Formula & Space group & Method & Plasma energy ħω_p [eV] \\
\hline
YHfNiRu & F$\bar{4}$3m & ML-r²SCAN & 5.09 \\